Estimates for ideal, clean interfaces

* MgH2(100) (P4_2/mnm) grown on MoTe2(0001) (P6_3/mmc): ML-r2SCAN+rVV10 work of separation (WoS) 0.22 J/m²
* I4/mmm Gd2BiO2(101) on Pm-3m NiAl(111): ML-r2SCAN+rVV10 work of separation (WoS) 1.98 J/m²
* spinel-structured ZnGa2O4(001)/Cd(0001) interface: ML-r2SCAN+rVV10 (remark: this method failed a lab check: a work of adhesion's change between two substrates) interfacial cleavage energy 0.86 J/m²
* Co(100) (Fm-3m) grown on Nb5Ge3(101) (I4/mcm): ML-r2SCAN+rVV10 work of separation (WoS) 4.12 J/m²
* Pm-3m NiAl(110) on P63/mmc K3Bi(0001): ML-r2SCAN+rVV10 (remark: this method failed a lab check: work of separation) work of separation (WoS) 0.69 J/m²
* Zr(10-11) (P6_3/mmc) grown on Pd5B2(100) (C2/c): ML-r2SCAN+rVV10 work of separation (WoS) 3.93 J/m²
* R-3m LiPb(10-11) on P4/mbm YB4(001): ML-r2SCAN+rVV10 work of separation (WoS) 2.98 J/m²
* PtSb(10-10) (P6_3/mmc) grown on PdCoO2(01-12) (R-3m): ML-r2SCAN+rVV10 work of separation (WoS) 1.08 J/m²
* P6/mmm LaCu2(10-10) on R-3m SrCN2(01-12): ML-r2SCAN+rVV10 (remark: this method failed a lab check: work of separation) work of separation (WoS) 1 J/m²
* SmRh(100) (Pm-3m) grown on ThGe(100) (Fm-3m): ML-r2SCAN+rVV10 work of separation (WoS) 3.26 J/m²
* Dy(0001) (P6_3/mmc) grown on YbHg(110) (Pm-3m): ML-r2SCAN+rVV10 work of separation (WoS) 1.92 J/m²
* fluorite-structured CaF2(111)/TiN(001) interface: ML-r2SCAN+rVV10 (remark: this method failed a lab check: a work of adhesion's change between two substrates) interfacial cleavage energy 0.62 J/m²
* ThN(100) (Fm-3m) grown on SbI3(10-11) (R-3): ML-r2SCAN+rVV10 (remark: this method failed a lab check: work of separation) work of separation (WoS) 1.35 J/m²
* MgPd(111) (Pm-3m) grown on ZrB12(100) (Fm-3m): ML-r2SCAN+rVV10 work of separation (WoS) 2.81 J/m²
* Sb2Se3(100) (Pnma) grown on SnF4(001) (I4/mmm): ML-r2SCAN+rVV10 work of separation (WoS) 0.19 J/m²
* P4/mmm FeNi(101) on P63/mmc GaS(0001): ML-r2SCAN+rVV10 (remark: this method failed a lab check: work of separation) work of separation (WoS) 0.72 J/m²
* ZnV2O6(001) (C2/m) grown on La4Ti3O12(0001) (R-3): ML-r2SCAN+rVV10 work of separation (WoS) 0.44 J/m²
* HfH2(112) (I4/mmm) grown on Mg2Sn(110) (Fm-3m): ML-r2SCAN+rVV10 (remark: this method failed a lab check: work of separation) work of separation (WoS) 1.65 J/m²
* SrNbO3(010) (Pnma) grown on TiAlN2(001) (P4/mmm) [rock salt (100)]: ML-r2SCAN+rVV10 work of separation (WoS) 3.97 J/m²
* K(100) (Im-3m) grown on Na2Te(110) (Fm-3m): ML-r2SCAN+rVV10 (remark: this method failed a lab check: work of separation) work of separation (WoS) 0.29 J/m²
* P-31m Ta2N(10-10) on I4/mmm Pa(101): ML-r2SCAN+rVV10 work of separation (WoS) 4.63 J/m²
* SmRh(110) (Pm-3m) grown on TaIr3(110) (Pm-3m): ML-r2SCAN+rVV10 work of separation (WoS) 4.15 J/m²
* Hf3Ge2(100) (P4/mbm) grown on Ru(0001) (P6_3/mmc): ML-r2SCAN+rVV10 work of separation (WoS) 4.15 J/m²
* GaSb(110) (F-43m) grown on Cu2ZnSiS4(010) (Pmn2_1): ML-r2SCAN+rVV10 work of separation (WoS) 0.56 J/m²